crystal & symmetry & system & method & remark & result \\
\hline
KW19N30 & P-6 & (10-10) surface & ML-r²SCAN & - & surface formation energy 1.51 J/m² \\
amorphous Si$_{0.57}$Zn$_{0.43}$O$_{1.57}$ & - & - & ML-r2SCAN+rVV10 & a learned potential made the glass & modulus of elasticity 68 GPa \\
MoNi$_2$Cu intermetallic & Fm-3m & (110) face & ML-PBEsol & - & work function φ 4.93 eV \\
Al$_{0.56}$Co$_{0.27}$B$_{0.17}$ glass & - & - & ML-r²SCAN & a learned potential made the glass & mass density 4.53 g/cc \\
InAs$_{0.125}$P$_{0.875}$/In$_{0.9375}$Ga$_{0.0625}$As interface, pseudomorphic on GaSb(001) & - & - & ML-HSE06 + spin-orbit coupling & this method failed a lab check & conduction-band offset (In$_{0.9375}$Ga$_{0.0625}$As minus InAs$_{0.125}$P$_{0.875}$) -0.41 eV \\
BaTi$_{0.75}$Ge$_{0.25}$O$_3$/Y$_{0.5}$Bi$_{0.5}$GaO$_3$ interface, pseudomorphic on KTaO$_3$(001) & - & - & an ML model of a dielectric-dependent hybrid + spin-orbit coupling & this method failed a lab check & conduction-band offset (Y$_{0.5}$Bi$_{0.5}$GaO$_3$ minus BaTi$_{0.75}$Ge$_{0.25}$O$_3$) 1.63 eV \\
HfPd3 on CdS(0001) & - & - & ML-r2SCAN with HSE06 band edges & this method failed a lab check & Φ$_{Bn}$ 0.06 eV \\
BaLa2PtO5 & P4/mbm & - & ML-r²SCAN & without LO-TO splitting & highest-frequency Γ mode without LO–TO splitting 705 cm^-1 \\
LiCa$_4$(CN$_2$)$_3$I$_3$ & P6$_3$/mmc & - & ML-r²SCAN & - & effective mass of a hole (m*$_h$) 2.22 mₑ \\
hafnium zirconium zinc nitride HfZrZnN & P6$_3$mc & (10-10) face & ML-r²SCAN & - & surface formation energy 1.60 J/m² \\
Sc & Im-3m & dilute limit of Pt doping & ML-r²SCAN & - & solution energy relative to the elemental solute -2.36 eV \\
magnesium nitride MgN$_3$ & Cmcm & - & ML-PBEsol & - & intrinsic resistivity at 300 K 28.9 μΩ cm \\
thallium samarium tungsten oxide TlSmW$_2$O$_8$ & C2/c & O vacancy & ML-r2SCAN+rVV10 with HSE06 band edges & further charges may be stable; 4f levels left out & charge-state transition level (+1/0) referenced to the VBM 3.10 eV \\
gold rhodium selenide AuRhSe$_2$ & R-3m & - & ML-r²SCAN & - & electron band mass 0.28 mₑ \\
MgS$_{0.8125}$Te$_{0.1875}$/In$_{0.0625}$Al$_{0.9375}$As$_{0.4375}$Sb$_{0.5625}$ interface, pseudomorphic on GaAs(110) & - & - & ML-HSE06 + spin-orbit coupling & this method failed a lab check & valence-band offset (MgS$_{0.8125}$Te$_{0.1875}$ minus In$_{0.0625}$Al$_{0.9375}$As$_{0.4375}$Sb$_{0.5625}$) -1.95 eV \\
Fd-3m MgCu2(110) on Pna21 LiB3O5(100) & - & - & ML-r2SCAN+rVV10 with HSE06 band edges & this method failed a lab check & Φ$_{Bn}$ 2.81 eV \\
titanium gallium oxide Ti$_3$Ga$_2$O$_9$ & P-1 & - & ML-r2SCAN+U & - & modulus of rigidity (G) 91 GPa \\
Pb3Ca3WO6(PO4)2 & P321 & - & ML-r²SCAN & - & static k value 21.6 \\
crystalline Ru3Ca on amorphous Al2O3 & - & - & ML-r²SCAN & a learned potential made the glass & unrelaxed work of adhesion 2.92 J/m² \\
Sc2Ir3In & P-3m1 & (10-14) surface & ML-r²SCAN & - & surface formation energy 1.97 J/m² \\
monolayer antimonene on Co(10-10) & - & - & ML-r2SCAN+rVV10 & - & rigid work of separation 2.33 J/m² \\
In$_{0.4375}$Ga$_{0.5625}$As$_{0.9375}$Sb$_{0.0625}$/indium phosphide interface, pseudomorphic on GaAs$_{0.5}$Sb$_{0.5}$(001) & - & - & ML-HSE06 + spin-orbit coupling & this method failed a lab check & conduction-band offset (InP minus In$_{0.4375}$Ga$_{0.5625}$As$_{0.9375}$Sb$_{0.0625}$) 0.31 eV \\
diamond(110) with a Pd$_2$As overlayer & - & - & ML-r2SCAN with HSE06 band edges & this method failed a lab check & Φ$_{Bn}$ 4.04 eV \\
K$_7$NaGd$_2$Dy$_6$S$_{16}$ & R-3m & - & ML-HSE06 & 4f levels left out & estimated VBM–CBM gap 3.11 eV \\